ML estimates:

With ML-r2SCAN, we obtain for KMgPO4·H2O (space group Pmn21) a formation energy from the elements of -2.24 eV/atom.
Calculations on tetragonal TiAuTe2 (space group #123) with ML-r²SCAN, quasi-harmonic to first order yield a mean linear thermal expansion coefficient at 300 K from r2SCAN of 18.6 ppm/K.